compound	method	n-type Schottky barrier height [eV]
Pb(001) on top of MgF₂(110)	ML-r²SCAN+rVV10 with HSE06 band edges	2.34
W(110) on top of YAlO₃(001)	ML-r²SCAN+rVV10 with HSE06 band edges	3.13